Estimates for ideal, clean interfaces

Crystal; Functional; Remark; Work of separation [J/m²]
Pm-3m MgPd(110) on P-3m1 SiTe2(0001); surrogate r2SCAN+rVV10; -; 1.5
HfMo₂(110)/Ca₂Al₂O₅(010); surrogate r2SCAN+rVV10; this method failed a lab check: work of separation; 2.44
P-6m2 NbN(10-12) on Fd-3m LiGa(110); surrogate r2SCAN+rVV10; -; 3
Ni₃Ge(100)/Pd₇Se₂(001); surrogate r2SCAN+rVV10; -; 3.69
P6/mmm FeSn(20-21) on I4/m Zr5Te4(110); surrogate r2SCAN+rVV10; -; 1.13
Sn(110)/Ni(100); surrogate r2SCAN+rVV10; -; 2.94
ScAlO₃(110)/La₂Si₂O₇(100); surrogate r2SCAN+rVV10; -; 1.65
NbAu₂(10-10)/Mg(10-10); surrogate r2SCAN+rVV10; -; 2.7
Ca(111)/LaNbO₄(110); surrogate r2SCAN+rVV10; this method failed a lab check: work of separation; 1.01
F-43m BeTe(110) on C2/m HgCdO2(11-1); surrogate r2SCAN+rVV10; -; 0.89
α-W(111)/K₂Se(110); surrogate r2SCAN+rVV10; this method failed a lab check: work of separation; 1.13
MgTe₂(100)/Ba₄As₂O(001); surrogate r2SCAN+rVV10; -; 1.53
Y(0001) on a tungsten carbide-structured TaN(10−10) substrate; surrogate r2SCAN+rVV10; this method has passed no lab check, and failed one on pairs that react; 3.18
Pnma PtSi(101) on Fd-3m PrPt2(110); surrogate r2SCAN+rVV10; -; 3.1
R-3c LaAlO3(01-12) on P63mc MgTe(11-20); surrogate r2SCAN+rVV10; -; 1.47
Fm-3m HfN(100) on F-43m AlAs(100); surrogate r2SCAN+rVV10; this method failed a lab check: work of separation; 1.72
P-3m1 SiTe2(10-10) on R3m ZrCl2(0001); surrogate r2SCAN+rVV10; this method failed a lab check: work of separation; 0.19
HoS(100)/Zr₅Si₃(10-10); surrogate r2SCAN+rVV10; -; 2.12
TiH₂(101)/Fe₂B(211); surrogate r2SCAN+rVV10; -; 3.33
NbB(010)/CaTi₂O₄(010); surrogate r2SCAN+rVV10; -; 3.99
TlInTe₂(110)/CuGaSe₂(101); surrogate r2SCAN+rVV10; -; 0.42
P4/mbm V3B2(100) on Fm-3m Pd(100); surrogate r2SCAN+rVV10; -; 5.09
Ca(001) on a HfGeO₄(112) substrate; surrogate r2SCAN+rVV10; this method failed a lab check: a work of adhesion's change between two substrates; 2.72
Pnnm NiSb2(110) on P63/mmc MoS2(0001); surrogate r2SCAN+rVV10; this method failed a lab check: work of separation; 0.49
Sm(0001)/Sr₃SnO(100); surrogate r2SCAN+rVV10; -; 1.51
Ni₃Se₂(10-11)/Zr(10-11); surrogate r2SCAN+rVV10; -; 3.21
I41md NbAs(001) on F-43m YPtSb(110); surrogate r2SCAN+rVV10; this method failed a lab check: work of separation; 3.03
Pmmn Cu3Ge(001) on R-3 MnTiO3(01-12); surrogate r2SCAN+rVV10; this method failed a lab check: work of separation; 1.05
hexagonal BN(0001)/Cu₂GeSe₃(010); surrogate r2SCAN+rVV10; -; 0.26
LuMg(110)/BaBiO₃(10-1); surrogate r2SCAN+rVV10; this method failed a lab check: work of separation; 4.66
I4/mcm W5Si3(110) on Fd-3m SrPd2(111); surrogate r2SCAN+rVV10; -; 2.43
HfSi₂(010)/Hf₂Te(100); surrogate r2SCAN+rVV10; -; 2.59